Machine-learning estimates, not calculations

estimated HSE06 predicts that the P_Al-Zn_Al pair in α-Al2O3 has a charge-conserving binding energy for P_Al(+2) + Zn_Al(0) → P_Al–Zn_Al(+2) of 0.31 eV.
ML-predicted HSE06 gives the S_O-Cl_i pair in rutile TiO2 (remark: shallow levels aren't counted) a +1/0 level relative to the VBM of 2.22 eV.
ML-predicted HSE06 predicts that the B_Si-Ga_C pair in 4H-SiC (remark: shallow levels aren't counted) has a 0/-1 charge-state transition energy above the VBM of 1.38 eV.
ML-HSE06 gives the Cd_Hf-Cu_i complex in monoclinic HfO2 in P21/c a reaction energy gain for Cd_Hf(-2) + Cu_i(+2) → Cd_Hf–Cu_i(0) of 1.6 eV.
ML-predicted HSE06 predicts that a complex of Zr on the Al sublattice and As at a site normally held by N at nearest-neighbour separation in wurtzite AlN in P63mc (remark: shallow levels aren't counted) has an energy of the +1/0 transition above the valence band top of 4.31 eV.
surrogate HSE06 gives B in place of one Zr atom next to Mg on the Zr site in monoclinic ZrO2 in P21/c a binding energy with pair and constituents neutral of 1.28 eV.
estimated HSE06 gives one Y atom in place of a host Zr atom in the first coordination shell of Be substituting for Zr in Hf0.5Zr0.5O2 in hafnia's polar orthorhombic form, with Hf and Zr in alternate (001) planes (remark: shallow levels aren't counted) a -1/-3 level relative to the VBM of 1.8 eV.
ML-predicted HSE06 predicts that Ag on Ga's site next to Cd on Ga's site in zinc-blende GaP in F-43m has a binding energy (positive if they attract) (Fermi level at mid-gap) of -0.48 eV.
ML-predicted HSE06 predicts that a single Fe atom replacing Y adjacent to P on the Y sublattice in bixbyite Y2O3 has an energy lowering upon pairing, Fe_Y(-1) + P_Y(0) → Fe_Y–P_Y(-1) of 0.82 eV.
ML-r2SCAN predicts that As_Zn with a neighbouring V_Zn with charge +1 in ZnO (wurtzite) has a migration energy of 2.19 eV.
surrogate HSE06 gives Au on Si's site next to Pt on Ge's site in zinc-blende SiGe (an ordered alloy) a binding energy (positive if they attract) (between neutral defects) of 1 eV.
ML-HSE06 gives a complex of a cobalt atom at an interstitial site and a Cr_i interstitial in quartz-type GeO2 a binding energy for all-neutral constituents of 1.42 eV.
surrogate r2SCAN predicts that diffusing Se interstitials in the -2 charge state in rhombohedral LaAlO3 has a rate-limiting migration barrier of 1.39 eV.
estimated HSE06 predicts that a nearest-neighbor pair of a Nb_Si substitution and Cu in place of one Si atom in low quartz (SiO2) has an energy released by the reaction Cu_Si(-3) + Nb_Si(0) → Cu_Si–Nb_Si(-3) of 0.73 eV.
ML-estimated HSE06 gives a complex of an extra Co atom between lattice sites and the C_i defect at nearest-neighbour separation in diamond (C) a binding energy (positive if they attract) (C_i(0) + Co_i(0) → C_i–Co_i(0)) of 3.86 eV.
ML-predicted r2SCAN gives Sn_Ge–V_Ge pair in charge state 0 in Ge in Fd-3m (diamond-cubic) an energy barrier for diffusion (excluding formation) of 1.08 eV.
ML-predicted HSE06 gives Hf migration by the interstitial mechanism in ZnTe in F-43m (zinc-blende, charge 0) a migration barrier of 1.49 eV.
ML-HSE predicts that As on Si's site next to vanadium (V, which isn't a vacancy) on Si's site in diamond cubic Si in Fd-3m has a binding energy (positive if they attract) (between neutral defects) of 1.06 eV.
estimated HSE06 predicts that a Cd_In substitution paired with P replacing an O atom in bixbyite In2O3 (remark: shallow levels aren't counted) has a ε(+5/+4) above the valence band maximum of 0.47 eV.
ML-HSE06 predicts that substitutional Te on the As site as a nearest neighbour of Si at a site normally held by As in zinc-blende GaAs has a binding energy with pair and constituents neutral of 1.63 eV.
surrogate HSE06 gives the nearest-neighbour pair of an extra Cu atom between lattice sites and Na substituting for Zn in zinc-blende ZnSe in F-43m an energy released by the reaction Na_Zn(-1) + Cu_i(+1) → Na_Zn–Cu_i(0) of 0.67 eV.
estimated HSE06 gives a single Ga interstitial adjacent to the Cr_i defect in wurtzite GaN (remark: shallow levels aren't counted) a ε(+2/+1) above the valence band maximum of 2.05 eV.
ML-estimated HSE06 gives a complex of an extra, interstitial fluorine atom and a lithium interstitial in h-BN in P63/mmc a defect-pair binding energy for F_i(+1) + Li_i(+1) → F_i–Li_i(+2) of -0.63 eV.
estimated HSE06 gives a complex of substitutional lithium on the magnesium sublattice and a sulfur atom occupying an oxygen site in MgO in Fm-3m (remark: shallow levels aren't counted) a +5/+3 thermodynamic level below the CBM of 6.29 eV.
estimated HSE06 predicts that Nb substituting for Be next to Zr on the Be site in wurtzite BeO has a binding energy (positive if they attract) (Nb_Be(+2) + Zr_Be(+2) → Nb_Be–Zr_Be(+4)) of -2.09 eV.
ML-predicted HSE06 predicts that the Li_Ga-Y_In pair in In0.5Ga0.5As, with In and Ga in alternate (001) planes (the real alloy is mostly random) has a binding energy in the neutral charge state of 0.1 eV.
ML-estimated HSE06 predicts that N at an interstitial site paired with the In_B substitutional defect at nearest-neighbour distance in zinc-blende BAs has a binding energy (positive if they attract) (between neutral defects) of 0.07 eV.
surrogate HSE06 predicts that the first-neighbour pair formed by the Mo-on-In substitution and Se occupying one P site in zinc-blende InP in F-43m has a complex binding energy, Mo_In(+1) + Se_P(+1) → Mo_In–Se_P(+2) of -0.09 eV.
ML-predicted HSE06 predicts that the nearest-neighbour pair of the Ga monovacancy and the Ga monovacancy in β-Ga2O3 in C2/m has a binding energy associated with v_Ga(-1) + v_Ga(+1) → v_Ga–v_Ga(0) of 1.35 eV.
ML-predicted r2SCAN predicts that the Nb_Ca-V_Ca pair in charge state -2 in fluorite CaF2 has an energy barrier for diffusion (excluding formation) of 2.44 eV.
ML-HSE06 gives a single Hf atom replacing Sr in the first coordination shell of one Be atom in an interstitial position in tetragonal SrTiO3 in I4/mcm (remark: shallow levels aren't counted) a +4/+2 transition level relative to the CBM (downward) of 0.16 eV.
ML-HSE06 gives an extra Cr atom between lattice sites directly beside Sc at a site normally held by La in hexagonal La2O3 (remark: shallow levels aren't counted) a ε(+2/+1) above the valence band maximum of 2.96 eV.